- β-In0.25Ga1.75O3/β-AlGaO3 on β-Al0.25Ga1.75O3(001): an ML model of a dielectric-dependent hybrid + SOC (remark: this method failed a lab check) CBM of β-AlGaO3 relative to β-In0.25Ga1.75O3 1.11 eV
- MnZn3Bi8S16 (manganese zinc bismuth sulfide) [#227]: ML-DD-r2SCANH with spin-orbit coupling predicted VBM–CBM gap 1.50 eV